Values estimated by a neural network for possibly hypothetical materials (not calculations).

AgPdPt2O6 (Cmmm), Pt and Ag on each other's sites, charge: 0 | ML-DFT-r2SCAN | site-exchange energy for two neighboring atoms 0.84 eV
Ba3PbS4O16 (P-1), S and Ba on each other's sites, charge: 0 | ML-DFT-r2SCAN | site-exchange energy for two neighboring atoms 6.06 eV
CuNiCoFeO4 (P-4), Fe and Cu on each other's sites, charge: 0 | ML-DFT-r2SCAN | site-exchange energy for two neighboring atoms 0.31 eV
Zr3SiCu2 (P4/mmm), Si and Cu on each other's sites, charge: 0 | ML-DFT-r2SCAN | site-exchange energy for two neighboring atoms 0.34 eV
ZrAl3 (I4/mmm), Al and Zr on each other's sites, charge: 0 | ML-DFT-r2SCAN | site-exchange energy for two neighboring atoms 2.65 eV
RhSr (Pnma), Rh and Sr on each other's sites, charge: 0 | ML-DFT-r2SCAN | site-exchange energy for two neighboring atoms 4.01 eV
Cr2Co7Au3 (Fmmm), Cr and Co on each other's sites, charge: 0 | ML-DFT-r2SCAN | site-exchange energy for two neighboring atoms -0.08 eV
Fe4S (P-421c), Fe and S on each other's sites, charge: 0 | ML-DFT-r2SCAN | site-exchange energy for two neighboring atoms 1.98 eV
CaLaON (Pmc21), La and Ca on each other's sites, charge: 0 | ML-DFT-r2SCAN | site-exchange energy for two neighboring atoms 0.05 eV
Sr6La2NbAgO12 (P21/m), La and Sr on each other's sites, charge: 0 | ML-DFT-r2SCAN | site-exchange energy for two neighboring atoms -0.18 eV
PdCu2F8 (P21/c), Cu and Pd on each other's sites, charge: 0 | ML-DFT-r2SCAN | site-exchange energy for two neighboring atoms 1.30 eV
Au3Al (I4/mcm), Al and Au on each other's sites, charge: 0 | ML-DFT-r2SCAN | site-exchange energy for two neighboring atoms 0.93 eV
Ba2Mg6In3 (P-62m), In and Ba on each other's sites, charge: 0 | ML-DFT-r2SCAN | site-exchange energy for two neighboring atoms 1.83 eV
Y3GeC (Pm-3m), Ge and Y on each other's sites, charge: 0 | ML-DFT-r2SCAN | site-exchange energy for two neighboring atoms 6.17 eV
TmCrO4 (I4122), Cr and Tm on each other's sites, charge: 0 | ML-r2SCAN+U | site-exchange energy for two neighboring atoms 3.94 eV
Pb3SnTe4 (Pm-3m), Pb and Sn on each other's sites, charge: 0 | ML-r2SCAN+rVV10 | site-exchange energy for two neighboring atoms -0.05 eV